Sc₆Fe₅Al₇ in #193, neutral Sc vacancy (V_Sc) by ML-r²SCAN -> change of the net moment by a vacancy 0.278 μB
Ag₂Na₂SeS₃ in #9, neutral Ag vacancy (V_Ag) by ML-r2SCAN+rVV10 -> change of the net moment by a vacancy 0.002 μB
Ca₅MnO₆ in #12, neutral O vacancy (V_O) by ML-r2SCAN+U -> change of the net moment by a vacancy 0.002 μB
Ag₃VTe₄ in #215, neutral Ag vacancy (Vac_Ag) by ML-r2SCAN+rVV10 -> change of the net moment by a vacancy 0.000 μB
cubic antiperovskite Mg₃SbN, neutral N vacancy (V_N) by ML-r²SCAN -> change of the net moment by a vacancy 0.000 μB
Pd2Gd in Fm-3m, neutral Pd vacancy by ML-r²SCAN -> change of the net moment by a vacancy 0.147 μB
La3InS6 in P21, neutral S vacancy by ML-r2SCAN+rVV10 -> change of the net moment by a vacancy 0.002 μB
NaDyO₂ in #15, neutral O vacancy (V_O) by ML-r²SCAN (remark: 4f moments left out) -> change of the net moment by a vacancy -0.002 μB
Au2Ti6N5 in R-3m, neutral N vacancy by ML-GGA-PBEsol -> change of the net moment by a vacancy 0.001 μB
ZrTiMnNb2O7 in P21/m, neutral O vacancy by ML-r²SCAN -> change of the net moment by a vacancy 0.003 μB
tungsten hemicarbide (W₂C) in #194, neutral C vacancy (V_C) by ML-r²SCAN -> change of the net moment by a vacancy -0.004 μB
CsCu₅S₃ in #51, neutral S vacancy (V_S) by ML-r2SCAN+rVV10 -> change of the net moment by a vacancy -0.001 μB
GeMo₂N₄ in #160, neutral N vacancy (V_N) by ML-r²SCAN -> change of the net moment by a vacancy 0.664 μB
PrAuSb₂ in #129, neutral Au vacancy (V_Au) by ML-r2SCAN+rVV10 (remark: 4f moments left out) -> change of the net moment by a vacancy 0.000 μB
Li7YZr2N6 in P-31m, neutral N vacancy by ML-r²SCAN -> change of the net moment by a vacancy -0.003 μB
Hf₅In₃ in #25, neutral In vacancy (V_In) by ML-r²SCAN -> change of the net moment by a vacancy 0.005 μB